{"formula": "La3InO6", "sg": "P2/m", "xc": "ML-r²SCAN", "strongest infrared line [cm-1]": 231}
{"formula": "Ta8Cr2Ir", "sg": "P63/mmc", "xc": "ML-r²SCAN", "cohesive energy with spin-orbit coupling [eV/atom]": 6.9}
{"formula": "Cs2UO2(P2O7)", "sg": "Pmmn", "case": "interstitial H", "xc": "ML-r2SCAN with HSE06 band edges", "remark": "further charges may be stable", "transition level below conduction band (+1/0) [eV]": 1.5}
{"formula": "La10AlAgSn2Ge2", "sg": "C2/m", "xc": "ML-r²SCAN", "permittivity at 633 nm (ε2)": 19}
{"formula": "Y2O3", "sg": "P-3m1", "case": "O self-interstitial (O_i), in the growth that favours it most", "xc": "ML-r2SCAN with HSE06 band edges", "remark": "further charges may be stable", "formation energy with Fermi level at valence band top (charge 0) [eV]": 2.1}
{"formula": "YCuRhPd", "sg": "Pmmm", "xc": "ML-r²SCAN", "interband ε2 (3 eV)": 18}
{"formula": "CuAgAuGa", "sg": "F-43m", "xc": "ML-r²SCAN", "rms Fermi velocity [×10⁵ m/s]": 13}
{"formula": "Rb2PoBr2Cl4", "sg": "I4/mmm", "xc": "ML-r2SCAN+rVV10", "electron mass (in the ab plane) [m_e]": 0.7}
{"formula": "Li2Te2O7", "sg": "Pnma", "xc": "ML-r2SCAN shifted to the HSE06 gap", "efficiency of an ideal solar cell 0.5 μm thick by direct absorption [%]": 1}
{"formula": "SrY2S3", "sg": "P6/mmm", "xc": "ML-r2SCAN+rVV10", "elastic constant (C13) [GPa]": 54}
{"formula": "MgPd2Ga", "sg": "Cmcm", "xc": "ML-r²SCAN", "least unscreened plasma energy over polarisations [eV]": 6.4}
{"formula": "Co4CuSb3", "sg": "Pm", "xc": "ML-r²SCAN", "formation energy with spin-orbit coupling [eV/atom]": 0.1}
{"formula": "Ga2Te5", "sg": "I4/m", "xc": "ML-r²SCAN", "r2SCAN gap without the coupling [eV]": 1.2}
{"formula": "Nd3BiO6", "sg": "Ia-3", "xc": "ML-r2SCAN+U+rVV10", "Young's modulus [GPa]": 122}
{"formula": "Cs2Tl2RuO4", "sg": "P3", "case": "at 300 K", "xc": "ML-r²SCAN", "median free path (heat carriers) [nm]": 12}
{"formula": "ZnLaInTe2S2", "sg": "P1", "xc": "ML-r2SCAN+rVV10 and r2SCAN", "largest longitudinal g [mV m/N]": 82}
{"formula": "Y3Ni13B2", "sg": "P6/mmm", "xc": "ML-r²SCAN", "cohesive energy [eV/atom]": 5.1}
{"formula": "Ba2Ti5Sn3", "sg": "P4mm", "xc": "ML-r²SCAN", "transverse sound speed [km/s]": 2.3}
{"formula": "Sr15Mg2GaAg15Pd3", "sg": "P-42m", "xc": "ML-r²SCAN", "resistivity times mean free path along best axis [×10⁻¹⁶ Ω m²]": 20}
{"formula": "Cs2Mg2TiSiCl6F6", "sg": "P-1", "xc": "ML-HSE06", "reflectance below the gap": 0.046}
{"formula": "InSe2", "sg": "Cmcm", "xc": "ML-r²SCAN", "interband ε2 (0.75 eV)": 2.4}
{"formula": "Y6AlMo3S14", "sg": "C2", "xc": "ML-r²SCAN", "magnon bandwidth [meV]": 64}
{"formula": "AgMo3N2", "sg": "P63/mmc", "xc": "ML-r²SCAN", "resistivity times mean free path along best axis [×10⁻¹⁶ Ω m²]": 10}
{"formula": "ZnY2", "sg": "I4122", "xc": "ML-r2SCAN+rVV10", "elastic constant (C11) [GPa]": 82}